Cu₄HfTe₄ (space group I-42m), at 300 kelvin by ML-r2SCAN -> CV/V 1.64 MJ/(m³ K)
MgBe₃Zn₂Te₆ (space group Cm), at 300 kelvin by ML-r²SCAN+rVV10 -> CV/V 1.43 MJ/(m³ K)
LiMnMoO₄F (space group P-1), at 300 kelvin by ML-r²SCAN+rVV10 -> CV/V 2.50 MJ/(m³ K)
CoMnCr₄S₈ (space group F-43m), at 300 kelvin by ML-r2SCAN -> CV/V 2.03 MJ/(m³ K)